Surrogate-model predictions

Crystal	Functional	Remark	W_sep [J/m^2]
LiZnN (110)/MgTa2O6 (100)	surrogate r²SCAN+rVV10	-	0.75
Nb3Te4 (10-10)/LaPb3 (100)	surrogate r²SCAN+rVV10	-	1.15
LaH2 (111)/ZrTe2 (0001)	surrogate r²SCAN+rVV10	-	1.71
Sr(001) on LiYF4(112) (scheelite structure)	surrogate r²SCAN+rVV10	this method failed a lab check: a work of adhesion's change between two substrates	0.46
YZn (110)/LaPb3 (100)	surrogate r²SCAN+rVV10	-	1.88
Na (110)/Pd3S (001)	surrogate r²SCAN+rVV10	-	1.71
Mo (110)/Cu2CdSnS4 (001)	surrogate r²SCAN+rVV10	this method failed a lab check: work of separation	2.6
Ti5Si3 (0001)/LaGa2 (0001)	surrogate r²SCAN+rVV10	-	3.44
HfC (100)/RhSi (111)	surrogate r²SCAN+rVV10	-	3.21
Pd4S (110)/Ir (111)	surrogate r²SCAN+rVV10	-	4.04
Ni3P (100)/Co2Al9 (001)	surrogate r²SCAN+rVV10	-	3.43
NiB (010)/Ni3Se2 (10-11)	surrogate r²SCAN+rVV10	-	1.89